Output of a DFT surrogate:

Formula	Symmetry	Functional	Static relative permittivity
Zn2MnO4	Imma	ML-r²SCAN+U and HSE06	13.3
Mn₂ZrS₆	P3̄m1	ML-DFT (r2SCAN)	31.4
Na₂O	P2₁2₁2₁	ML-DFT (r2SCAN)	8.1
AgSi₂BO₆	P1	ML-r²SCAN and HSE06	6.18